# Estimates from a network trained on simulations for known or invented materials

According to ML-HSE06 + spin-orbit coupling, the interface of In0.25Ga0.75As with indium phosphide on InAs0.6875Sb0.3125(110) (remark: this method failed a lab check) has a valence band discontinuity ΔE_v (positive if higher in In0.25Ga0.75As) of 0.47 eV.